# Estimates from a network trained on simulations for known or invented materials (not first-principles results)

ML-r2SCAN run on Ti5Al13Ge2 (C2/m), (22-3) surface finished: surface energy = 1.54 J/m2
ML-r2SCAN run on Hf4BN3(100) surface (Pm-3m, no. 221) finished: surface energy = 1.68 J/m2